Machine-learning estimates, not calculations

According to ML-r2SCAN+rVV10, I4/mmm Sr4P2O(001) on R-3c MgCO3(10-14) has an ideal work of separation (W$_{sep}$) of 0.64 J/m2.
At the ML-r2SCAN+rVV10 level, Fm-3m LaH2(111) on Fm-3m Pt(111) shows an ideal work of separation (W$_{sep}$) of 3.85 J/m2.
According to ML-r2SCAN+rVV10, tetragonal Hf$_2$Ge(112)/rhombohedral Pt$_2$Te$_3$(0001) has an ideal work of separation (W$_{sep}$) of 1.93 J/m2.
At the ML-r2SCAN+rVV10 level, hexagonal NiAs(10$\bar{1}$0)/face-centered cubic Al(111) shows an ideal work of separation (W$_{sep}$) of 1.58 J/m2.